At the ML-r2SCAN+rVV10 level, tetragonal Na2FrSbS4 in I-42m shows a m_e* of 0.77 m_0.
According to ML-r2SCAN+rVV10, orthorhombic CaSr2Se3 in Immm has a m_e* of 0.39 m_0.
According to ML-r2SCAN+rVV10, orthorhombic Yb2NaRb2K2P3 in Fdd2 has a m_e* of 0.39 m_0.
According to ML-DFT (r2SCAN), monoclinic WMo7In8Br8O32 in C2 has a m_e* of 4.4 m_0.
At the ML-HSE06 with spin-orbit coupling where it matters level, RaTe in Fm-3m shows a m_e* of 0.36 m_0.
At the ML-r2SCAN+rVV10 level, Te2BrCl in C2/m shows a m_e* of 0.30 m_0.
At the ML-r2SCAN+rVV10 level, rhombohedral LaCs2Sb4O12F in R-3 shows a m_e* of 0.52 m_0.
According to ML-r2SCAN+U+rVV10, Mg2CoCl6 in P-31m has a m_e* of 34 m_0.